Output of a DFT surrogate for possibly hypothetical materials

We ran an ML model of the study of a defect (r²SCAN, against HSE06's band edges, with one trapped carrier's self-interaction removed) on the H_i defect in Lu2Hf2O7 in C2/m, no. 12 (remark: further charges may be stable) and found that its energy of formation of the defect with the Fermi energy at the gap centre, in the growth limit that favours it is 0.72 eV.
We ran an ML model of the study of a defect (r²SCAN, against HSE06's band edges, with one trapped carrier's self-interaction removed) on the V_O defect in SrMg4O5 in I4, no. 79 (remark: further charges may be stable) and found that its energy of formation of the defect with the Fermi energy at the gap centre, in the growth limit that favours it is 0.12 eV.
When Ru on Sb's site in Rb3AlSb2 in Ibam (in the growth that favours it most) is calculated with ML-r²SCAN with HSE06 band edges (remark: further charges may be stable), the defect formation energy E^f for a mid-gap Fermi level is 2.67 eV.
We ran ML-r²SCAN with HSE06 band edges on the Li_Ca defect in CaH2 in Pnma, no. 62 (growth conditions giving the lowest defect formation energy) (remark: further charges may be stable) and found that its defect formation energy E^f for a mid-gap Fermi level is 1.78 eV.
We ran ML-r²SCAN with HSE06 band edges on the H_i defect in MgSiP2 in Pna2_1, no. 33 (growth conditions giving the lowest defect formation energy) (remark: further charges may be stable) and found that its defect formation energy E^f for a mid-gap Fermi level is 1.61 eV.
When the Cl_O defect in SrZr4(AsO4)6 in R-3, no. 148 (growth conditions giving the lowest defect formation energy) is calculated with ML-r²SCAN with HSE06 band edges (remark: further charges may be stable), the defect formation energy E^f for a mid-gap Fermi level is 1.47 eV.
We ran ML-r²SCAN with HSE06 band edges on the Ga_Ge defect in Ge(SeO3)2 in P2_1/c, no. 14 (growth conditions giving the lowest defect formation energy) (remark: further charges may be stable) and found that its defect formation energy E^f for a mid-gap Fermi level is -0.09 eV.
We ran ML-r²SCAN with HSE06 band edges on the O_i defect in Ca2GeO4 in I4/mmm, no. 139 (growth conditions giving the lowest defect formation energy) (remark: further charges may be stable) and found that its defect formation energy E^f for a mid-gap Fermi level is 2.11 eV.
When the N_O defect in CuNbO3 in C2/m, no. 12 (growth conditions giving the lowest defect formation energy) is calculated with ML-r²SCAN with HSE06 band edges (remark: further charges may be stable), the defect formation energy E^f for a mid-gap Fermi level is 3.06 eV.
We ran ML-r²SCAN with HSE06 band edges on Mg vacancy in BaMg(AsO4)F in C2/c (in the growth that favours it most) (remark: further charges may be stable) and found that its defect formation energy E^f for a mid-gap Fermi level is 1.81 eV.
When the Y_Ba defect in BaGeF6 in R-3m, no. 166 (growth conditions giving the lowest defect formation energy) is calculated with ML-r²SCAN with HSE06 band edges (remark: further charges may be stable), the defect formation energy E^f for a mid-gap Fermi level is 0.63 eV.
When the Ba_O defect in Ca3GeO in Pm-3m, no. 221 (growth conditions giving the lowest defect formation energy) is calculated with ML-r²SCAN with HSE06 band edges (remark: further charges may be stable), the defect formation energy E^f for a mid-gap Fermi level is 5.54 eV.
When the H_i defect in In4Sn3O12 in P-1, no. 2 is calculated with an ML model of the study of a defect (r²SCAN, against HSE06's band edges) (remark: further charges may be stable), the energy of formation of the defect with the Fermi energy at the gap centre, in the growth limit that favours it is -0.87 eV.
We ran an ML model of the study of a defect (r²SCAN, against HSE06's band edges) on the B_i defect in langasite-type La3Ga5HfO14 (remark: further charges may be stable) and found that its energy of formation of the defect with the Fermi energy at the gap centre, in the growth limit that favours it is 0.71 eV.
We ran ML-r²SCAN with HSE06 band edges on the Ga_i defect in YGa7N8 in Cm, no. 8 (growth conditions giving the lowest defect formation energy) (remark: further charges may be stable) and found that its defect formation energy E^f for a mid-gap Fermi level is 3.03 eV.
When the B_i defect in RbPbB5O9 in P2_1/c, no. 14 (growth conditions giving the lowest defect formation energy) is calculated with ML-r²SCAN with HSE06 band edges (remark: further charges may be stable), the defect formation energy E^f for a mid-gap Fermi level is 3.93 eV.
We ran ML-r²SCAN with HSE06 band edges on the H_O defect in LiNb3O8 in C2/c, no. 15 (growth conditions giving the lowest defect formation energy) (remark: further charges may be stable) and found that its defect formation energy E^f for a mid-gap Fermi level is -0.33 eV.
When the V_O defect in GeZr3O8 in P1, no. 1 (growth conditions giving the lowest defect formation energy) is calculated with ML-r²SCAN with HSE06 band edges (remark: further charges may be stable), the defect formation energy E^f for a mid-gap Fermi level is 1.39 eV.
We ran an ML model of the study of a defect (r²SCAN, against HSE06's band edges, with one trapped carrier's self-interaction removed) on Sc on Ti's site in Ti2SnO6 in P-31m (remark: further charges may be stable) and found that its energy of formation of the defect with the Fermi energy at the gap centre, in the growth limit that favours it is 0.89 eV.
We ran an ML model of the study of a defect (r²SCAN, against HSE06's band edges) on the H_i defect in Ca3Al2Ge3O12 garnet (remark: further charges may be stable) and found that its energy of formation of the defect with the Fermi energy at the gap centre, in the growth limit that favours it is 0.91 eV.
When the Li_Ca defect in tuite (Ca3(PO4)2) (growth conditions giving the lowest defect formation energy) is calculated with ML-r²SCAN with HSE06 band edges (remark: further charges may be stable), the defect formation energy E^f for a mid-gap Fermi level is -1.05 eV.
We ran ML-r²SCAN with HSE06 band edges on the K_Ba defect in BaZn2Si2O7 in Cmcm, no. 63 (growth conditions giving the lowest defect formation energy) (remark: further charges may be stable) and found that its defect formation energy E^f for a mid-gap Fermi level is 0.22 eV.
We ran ML-r²SCAN+rVV10 with HSE06 band edges on the Ba_Cs defect in Cs2Ge2Bi2RuS10 in P2_1/c, no. 14 (growth conditions giving the lowest defect formation energy) (remark: further charges may be stable) and found that its defect formation energy E^f for a mid-gap Fermi level is 0.42 eV.
When the Cr_Si defect in MgHgSi2P4 in I-4, no. 82 (growth conditions giving the lowest defect formation energy) is calculated with ML-r²SCAN with HSE06 band edges (remark: further charges may be stable), the defect formation energy E^f for a mid-gap Fermi level is 1.58 eV.
We ran ML-r²SCAN+rVV10 with HSE06 band edges on the Fe_F defect in SbOF in Pnma, no. 62 (growth conditions giving the lowest defect formation energy) (remark: further charges may be stable) and found that its defect formation energy E^f for a mid-gap Fermi level is 2.04 eV.
When the Li_Mg defect in MgCdO2 in Cm, no. 8 (growth conditions giving the lowest defect formation energy) is calculated with ML-r²SCAN with HSE06 band edges (remark: further charges may be stable), the defect formation energy E^f for a mid-gap Fermi level is 1.24 eV.
We ran ML-r²SCAN+rVV10 with HSE06 band edges on N on S's site in Ag2Fe2TeS3 in C2 (in the growth that favours it most) (remark: further charges may be stable) and found that its defect formation energy E^f for a mid-gap Fermi level is 2.55 eV.
When the Al_Si defect in CdSiAsP in I2_12_12_1, no. 24 (growth conditions giving the lowest defect formation energy) is calculated with ML-r²SCAN with HSE06 band edges (remark: further charges may be stable), the defect formation energy E^f for a mid-gap Fermi level is 0.15 eV.
When the Ba_Cs defect in CsScW2O8 in P-3m1, no. 164 (growth conditions giving the lowest defect formation energy) is calculated with ML-r²SCAN with HSE06 band edges (remark: further charges may be stable), the defect formation energy E^f for a mid-gap Fermi level is -0.17 eV.
When the As_Sb defect in half-Heusler TmPtSb (growth conditions giving the lowest defect formation energy) is calculated with ML-r²SCAN with HSE06 band edges (remark: further charges may be stable), the defect formation energy E^f for a mid-gap Fermi level is 0.38 eV.
We ran an ML model of the study of a defect (r²SCAN, against HSE06's band edges) on the I_Se defect in Bi4O4Se3 in Amm2, no. 38 (remark: further charges may be stable) and found that its energy of formation of the defect with the Fermi energy at the gap centre, in the growth limit that favours it is 1.86 eV.
We ran ML-r²SCAN with HSE06 band edges on O on Br's site in Ra5V3O12Br in P63/m (in the growth that favours it most) (remark: further charges may be stable) and found that its defect formation energy E^f for a mid-gap Fermi level is 1.16 eV.